Predictions of a model fitted to DFT:

film of cubic Pt(100) on cubic YMg(111), lattice match 2 by ML-r2SCAN+rVV10 (remark: this method failed a lab check) → work of separation 5.10 J/m²
CaAu8Zn2 [C2/m] by ML-r2SCAN → resistivity at 300 K 14.4 μΩ cm
ordered HgSe0.25S0.75 [#152] by ML-r2SCAN → hole mass 1.55 m_e
ScSn3Ir2Au9O21 [P63/mmc], neutral Sn vacancy, Sn-rich by ML-r2SCAN → formation energy 5.81 eV
YSrRuH6 [#216] by ML-r2SCAN → shear modulus 39.2 GPa
Zn4(P2Se6)3 (20-1) [#12] by ML-r2SCAN+rVV10 → ionization potential 5.64 eV
BeAl3SnN5 [I-4], (100) surface by ML-r2SCAN → ionization potential 5.10 eV
amorphous (La2O3)0.424(SiO2)0.4(Al2O3)0.176 by ML-r2SCAN (remark: a learned potential made the glass) → estimated gap with tail states 4.34 eV
SrSb2Mg5 [#12] by ML-r2SCAN → formation energy -0.46 eV per atom
PrAl2Ga2 (10-11) [#164] by ML-r2SCAN → work function 3.52 eV
film of orthorhombic InGaN2(010) [wurtzite (10-10)] on SiO2(101) (I-42d) by ML-r2SCAN+rVV10 (remark: this method failed a lab check) → work of separation 2.18 J/m²
amorphous Ge26As4Se59S11 by ML-r2SCAN with HSE06's shift (remark: a learned potential made the glass; this method failed a lab check) → estimated Tauc gap 1.79 eV
SrHfO3 [Pnma], C on O's site by ML-r2SCAN with HSE06 band edges (remark: further charges may be stable) → transition level above valence band (0/-1) 3.29 eV
B2CSe [Pmc21] by ML-r2SCAN → estimated band gap 1.10 eV
YCuF5 [#82] by ML-r2SCAN → mean electron effective mass 21.6 electron masses
Zr2CH [#156] by ML-r2SCAN → plasma frequency 3.57 eV